Machine-learning estimates, not calculations

ML-predicted r2SCAN gives vacancy-assisted Te on O sites (with V_O) [0] in HfO2 (monoclinic) a migration barrier of 3.43 eV.
ML-predicted r2SCAN predicts that interstitial Co diffusion in AlAs (space group F-43m) (zinc-blende, charge +2) has an activation energy for migration of 0.7 eV.
ML-estimated HSE06 predicts that P_int carrying total charge +1 in SiC (4H) has a rate-limiting migration barrier of 1.75 eV.